Within ML-HSE06, a vacant Hg site in Al$_{2}$HgSe$_{4}$ [Fd$\bar{3}$m, #227] (remark: further charges may be stable) is found to have a transition level above valence band (0/-1) of 0.36 eV.

An O antisite on the P site in Ba$_{3}$LaO$_{3}$P [P6$_{3}$/mmc, #194] was studied in ML-r2SCAN with HSE06 band edges (remark: further charges may be stable), where its transition level above valence band (0/-1) equals 1.51 eV.

A vacant Te site in Zn$_{3}$Mg$_{2}$TeS$_{4}$ [I$\bar{4}$m2, #119] was studied in ML-HSE06 (remark: further charges may be stable), where its transition level above valence band (0/-1) equals 1.87 eV.

Within ML-HSE06, F on Se's site in LiAgGa2Se4 [I-4] (remark: further charges may be stable) is found to have a transition level above valence band (0/-1) of 1.40 eV.

Within ML-HSE06, a vacant Zn site in Zn$_{4}$MgCa$_{4}$Sr$_{3}$As$_{2}$P$_{6}$ [Pm, #6] (remark: further charges may be stable) is found to have a transition level above valence band (0/-1) of 0.01 eV.

A nitrogen monovacancy (V(N)) in Al1 Bi2 N3 [Imm2] was studied in ML-DD-RSH-CAM (remark: further charges may be stable), where its transition level above valence band (0/-1) equals 1.26 eV.

Te vacancy in KBiTe2 [R-3m] was studied in ML-DD-RSH-CAM (remark: further charges may be stable), where its transition level above valence band (0/-1) equals 1.44 eV.

Within ML-r2SCAN with HSE06 band edges, Al on the F site in RhPb$_{2}$F$_{7}$ [P2$_{1}$/c, #14] (remark: further charges may be stable) is found to have a transition level above valence band (0/-1) of 2.39 eV.

Within ML-DD-RSH-CAM, Mg on Al's site in Al4B6O15 [R3] (remark: further charges may be stable) is found to have a transition level above valence band (0/-1) of 2.69 eV.

Within ML-HSE06, C on the O site in Ti$_{2}$Lu$_{2}$O$_{7}$ [C2/m, #12] (remark: further charges may be stable) is found to have a transition level above valence band (0/-1) of 3.20 eV.

Within ML-DD-RSH-CAM, Mg on the Ga site in Al$_{3}$GaN$_{4}$ [Pmn2$_{1}$, #31] (remark: further charges may be stable) is found to have a transition level above valence band (0/-1) of 1.23 eV.

Pb on Bi's site in La3Sc3Bi2S12 [I4/mmm] was studied in ML-r2SCAN with HSE06 band edges (remark: further charges may be stable), where its transition level above valence band (0/-1) equals 0.19 eV.